Estimates from a network trained on simulations (not calculations)

Rb-Au-Tl compound RbAuTl (P2_1/c) by ML-r2SCAN => formation energy -0.3 eV per atom
Hf4SiC2S (P-6m2), (20-21) face by ML-r2SCAN => work function 3.5 eV
K2PbTe3O12 (R-3m) by ML-r2SCAN (remark: without LO-TO splitting) => highest zone-center phonon frequency 838 cm⁻¹
HgGa4Sb4Te (R3m), Al on Ga's site by ML-DD-RSH-CAM (remark: further charges may be stable) => transition level above valence band (+1/0) 0.0 eV
Fe5Si3 on AlP(001) by ML-r2SCAN with HSE06 band edges (remark: this method failed a lab check) => electron barrier 0.7 eV
Y4CoIr2C5 (yttrium cobalt iridium carbide) (I4) by ML-r2SCAN => bulk modulus 138 GPa
amorphous Ge0.22Sb0.36Te0.07S0.35 by ML-r2SCAN+rVV10 (remark: a learned potential made the glass) => formation energy -0.1 eV/atom
W-Pt compound WPt2 (Immm), (015) face by ML-RPBE => surface energy 2.2 J/m²
ordered Ba10.5Ca3.5SO3 (Cmce) by ML-r2SCAN => predicted band gap 0.0 eV
AgAsO2 (Pbca) by ML-r2SCAN+U => bulk modulus 30 GPa
amorphous HfZrOxNy (Hf:Zr = 54:46, O:N = 59:41) by ML-r2SCAN+rVV10 (remark: a learned potential made the glass) => formation energy -2.8 eV/atom
Ba3Tl3SnAs4 (barium thallium tin arsenide) (P-1) by ML-r2SCAN+rVV10, quasi-harmonic to first order => mean linear thermal expansion at 300 K by r2SCAN 17 10⁻⁶/K
Rb2BeF4 (rubidium beryllium fluoride) (Pnma) by ML-r2SCAN => hole mass 15 m_e
C in the Pd matrix (T = 600 K) by ML-r2SCAN => free energy of segregation to grain boundaries -0.2 eV
amorphous Ge0.13Si0.11Se0.76 by ML-r2SCAN with HSE06's shift (remark: a learned potential made the glass; this method failed a lab check) => predicted Tauc gap 1.8 eV
a-La0.6Si0.4O1.7 in contact with monolayer WS2 by ML-r2SCAN with hybrid band edges (remark: a learned potential made the glass; this method failed a lab check) => electron barrier 3.2 eV
amorphous Zr0.8Si0.08P0.12 by ML-r2SCAN (remark: a learned potential made the glass) => density 6.2 g/cm³
RuIrNbSe6 (ruthenium iridium niobium selenide) (Pmn2_1) by ML-r2SCAN => predicted band gap 0.1 eV
RbFe(CO3)(SeO3) (R-3), (01-12) face by ML-r2SCAN+U+rVV10 => ionization potential 6.1 eV
Y2(CO3)3 (I213), Cl on O's site by ML-HSE06 (remark: further charges may be stable) => transition level above valence band (+1/0) 4.4 eV
Au4PtSb3 (gold platinum antimonide) (Pmm2) by ML-HSE06 => predicted band gap 0.0 eV
amorphous Zn0.94Ge0.06O1.06 by ML-r2SCAN+rVV10 (remark: a learned potential made the glass) => density 5.4 g/cm³
amorphous Si0.66Ti0.18Hf0.12Zr0.04O2 by ML-r2SCAN (remark: a learned potential made the glass) => static dielectric constant 6.7
Ba6ON2F3 (C2/m) by ML-r2SCAN => formation energy -2.3 eV per atom